ML-r2SCAN+rVV10 with HSE06 band edges predicts that SnTe (100) with a PdSi (011) overlayer (remark: this method failed a lab check) has a Schottky barrier height for electrons of 0.32 eV.
ML-r2SCAN+rVV10 with HSE06 band edges gives P63/mmc NiSb(10-11) on P42/mnm SnO2(100) (remark: this method failed a lab check) a Schottky barrier height for electrons of -0.24 eV.
ML-r2SCAN+rVV10 with HSE06 band edges gives InGaN2 (100) [wurtzite (11-20)] with a Pb (100) overlayer (remark: this method failed a lab check) a Schottky barrier height for electrons of 0.14 eV.
ML-r2SCAN+rVV10 with HSE06 band edges gives InP (110) with a TaSi2 (10-11) overlayer (remark: this method failed a lab check) a Schottky barrier height for electrons of 0.30 eV.